Surrogate-model predictions for possibly hypothetical materials (not simulated directly):

Q: What does ML-r2SCAN+rVV10 give for ordered GeS0.25Se0.75 (space group R3m, #160)?
A: The elastic constant C33 is 35 GPa.

Task: estimate the ML-r²SCAN result for Ba3Cu2Mg9 (space group Immm).
Answer: elastic constant C33 44 GPa

Q: What does ML-r²SCAN give for Cu4Al3Ga2 (space group R-3m)?
A: The elastic constant C33 is 220 GPa.

Q: What does ML-r²SCAN give for Ti3Cu4Ge2 (space group P-62m)?
A: The elastic constant C33 is 219 GPa.

Task: estimate the ML-r²SCAN result for Bi3Rh12Sc (space group P4/mmm, #123).
Answer: elastic constant C33 276 GPa

Task: estimate the ML-r²SCAN result for Ag3AuZn4 (space group P4/mmm, #123).
Answer: elastic constant C33 110 GPa

Q: What does ML-r²SCAN give for Ir4Pt (space group Immm, #71)?
A: The elastic constant C33 is 592 GPa.

Q: What does ML-r²SCAN give for Y4Hf2Ag3Au9 (space group Pm)?
A: The elastic constant C33 is 163 GPa.

Q: What does ML-r²SCAN give for GaLaNi4 (space group P-6m2, #187)?
A: The elastic constant C33 is 249 GPa.

Task: estimate the ML-r²SCAN result for Al3Fe2In3Ru (space group P-62m, #189).
Answer: elastic constant C33 149 GPa

Task: estimate the ML-r²SCAN result for CuMgZn5 (space group P4/mmm, #123).
Answer: elastic constant C33 97 GPa

Q: What does ML-r²SCAN give for As3ScW (space group C2/m, #12)?
A: The elastic constant C33 is 198 GPa.